Estimated by a model fitted to DFT

{"compound": "P2₁3 PdGa(100) on a Pnma strontium zirconate (001) substrate", "method": "ML-r²SCAN+rVV10", "remark": "this method failed a lab check: work of separation", "work of separation [J m⁻²]": 1.04}
{"compound": "Cmcm HfSi2(010) on Pnma NiGe(001)", "method": "ML-r²SCAN+rVV10", "work of separation [J m⁻²]": 2.98}
{"compound": "P-3m1 La2O3(0001) on Fm-3m CdO(100)", "method": "ML-r²SCAN+rVV10", "work of separation [J m⁻²]": 1.06}
{"compound": "Fm3̄m lanthanum(111) on an I4/mmm indium(101) substrate", "method": "ML-r²SCAN+rVV10", "work of separation [J m⁻²]": 2.1}
{"compound": "P4₁2₁2 tellurium dioxide (100) on a Pnma barium chloride (001) substrate", "method": "ML-r²SCAN+rVV10", "work of separation [J m⁻²]": 0.74}
{"compound": "Fe(110) on Mo2B(101) (CuAl2 structure)", "method": "ML-r²SCAN+rVV10", "remark": "this method has passed no lab check, and failed one on pairs that react", "work of separation [J m⁻²]": 4.69}
{"compound": "Pnma cobalt monoboride (001) on a C2/m arsenic telluride (100) substrate", "method": "ML-r²SCAN+rVV10", "remark": "this method failed a lab check: work of separation", "work of separation [J m⁻²]": 1.75}
{"compound": "P4/mbm Hf3Si2(110) on P4/nmm LaOF(100)", "method": "ML-r²SCAN+rVV10", "remark": "this method failed a lab check: work of separation", "work of separation [J m⁻²]": 1.61}
{"compound": "P4/mmm TiAlN₂(001) [rock salt (100)] on an I4/mmm titanium trialuminide (112) substrate", "method": "ML-r²SCAN+rVV10", "work of separation [J m⁻²]": 2.16}
{"compound": "R3̄c praseodymium aluminate (112̄0) on a P2₁/m zirconium trisulfide (001) substrate", "method": "ML-r²SCAN+rVV10", "work of separation [J m⁻²]": 0.53}
{"compound": "R3̄m B₁₃C₂(011̄2) on an I4₁/a strontium tungstate (001) substrate", "method": "ML-r²SCAN+rVV10", "remark": "this method failed a lab check: work of separation", "work of separation [J m⁻²]": 2.4}
{"compound": "Pt₃Sn(111)–Hf-terminated hafnium diboride (0001) interface", "method": "ML-r²SCAN+rVV10", "remark": "this method has passed no lab check, and failed one on pairs that react", "work of separation [J m⁻²]": 5.07}
{"compound": "I4̄2d silver aluminum telluride (110) on a R3̄m Sb₂Te₂Se(0001) substrate", "method": "ML-r²SCAN+rVV10", "work of separation [J m⁻²]": 0.21}
{"compound": "Ia-3 Sc2O3(110) on R-3m NaHF2(01-12)", "method": "ML-r²SCAN+rVV10", "work of separation [J m⁻²]": 1.25}
{"compound": "Cmcm tantalum monoboride (111) on a P4₂/mnm tin dioxide (110) substrate", "method": "ML-r²SCAN+rVV10", "remark": "this method failed a lab check: work of separation", "work of separation [J m⁻²]": 2.35}
{"compound": "Pmmn TaNi₃(010) on a P4/nmm NaMgAs(001) substrate", "method": "ML-r²SCAN+rVV10", "remark": "this method failed a lab check: work of separation", "work of separation [J m⁻²]": 1.95}
{"compound": "P3̄m1 titanium ditelluride (0001) on a F4̄3m boron phosphide (110) substrate", "method": "ML-r²SCAN+rVV10", "remark": "this method failed a lab check: work of separation", "work of separation [J m⁻²]": 0.32}
{"compound": "Pm3̄m tetrairon nitride (100) on a Pa3̄ palladium diarsenide (100) substrate", "method": "ML-r²SCAN+rVV10", "work of separation [J m⁻²]": 3.14}
{"compound": "I4̄2m Cu₂CdSiTe₄(001) on a F4̄3m TbNiSb(100) substrate", "method": "ML-r²SCAN+rVV10", "work of separation [J m⁻²]": 1.34}
{"compound": "Fm-3m Rh(111) on Pm-3m Po(100)", "method": "ML-r²SCAN+rVV10", "work of separation [J m⁻²]": 2.27}
{"compound": "P63/mmc Ti2InN(0001) on Pm-3n V3Sn(100)", "method": "ML-r²SCAN+rVV10", "work of separation [J m⁻²]": 4.08}
{"compound": "Pm-3m LaZn(100) on Fm-3m SrTe(100)", "method": "ML-r²SCAN+rVV10", "remark": "this method failed a lab check: work of separation", "work of separation [J m⁻²]": 0.73}
{"compound": "P6₃/mmc ruthenium(101̄1) on a P6/mmm zirconium diboride (0001) substrate", "method": "ML-r²SCAN+rVV10", "work of separation [J m⁻²]": 5.64}
{"compound": "F-43m BN(100) on P21/c NdS2(100)", "method": "ML-r²SCAN+rVV10", "work of separation [J m⁻²]": 1.14}
{"compound": "platinum(001)–titanium monoboride (210) interface", "method": "ML-r²SCAN+rVV10", "remark": "this method has passed no lab check, and failed one on pairs that react", "work of separation [J m⁻²]": 5.36}
{"compound": "Pm3̄m VIr₃(100) on a P6/mmm SrPd₅(101̄0) substrate", "method": "ML-r²SCAN+rVV10", "work of separation [J m⁻²]": 4.72}
{"compound": "Pm3̄m PrCd(111) on a Fm3̄m rubidium bromide (110) substrate", "method": "ML-r²SCAN+rVV10", "remark": "this method failed a lab check: work of separation", "work of separation [J m⁻²]": 0.5}
{"compound": "P6/mmm LaZn₅(101̄0) on a Pnma molybdenum digermanide (001) substrate", "method": "ML-r²SCAN+rVV10", "work of separation [J m⁻²]": 2.84}
{"compound": "Cmcm Hf3AlN(010) on Fm-3m RbCl(110)", "method": "ML-r²SCAN+rVV10", "remark": "this method failed a lab check: work of separation", "work of separation [J m⁻²]": 0.77}
{"compound": "Pm3̄m TiTc(100) on a C2/m scandium disilicate (010) substrate", "method": "ML-r²SCAN+rVV10", "remark": "this method failed a lab check: work of separation", "work of separation [J m⁻²]": 1.68}
{"compound": "Fm3̄m yttrium dihydride (111) on an I4/mcm Zr₂Ni(110) substrate", "method": "ML-r²SCAN+rVV10", "work of separation [J m⁻²]": 2.04}
{"compound": "P4/mmm iron platinum (001) on a F4̄3m ScNiBi(110) substrate", "method": "ML-r²SCAN+rVV10", "remark": "this method failed a lab check: work of separation", "work of separation [J m⁻²]": 2.86}